Estimates for ideal, clean interfaces

fluorite-type PtIn2 (110) on a cubic RbCaF3 (100) substrate by ML-estimated r2SCAN+rVV10 (remark: this method failed a lab check: work of separation) → work of separation 0.5 J/m²
hexagonal PtSn (10-11) on a hexagonal WN (10-10) substrate by ML-estimated r2SCAN+rVV10 → work of separation 1.4 J/m²
Y (0001) on top of NaTaO3 (001) by ML-estimated r2SCAN+rVV10 (remark: this method failed a lab check: a work of adhesion's change between two substrates) → work of separation 1.9 J/m²
P42/mnm MnO2(110) on P-3m1 HfSe2(0001) by ML-estimated r2SCAN+rVV10 → work of separation 0.4 J/m²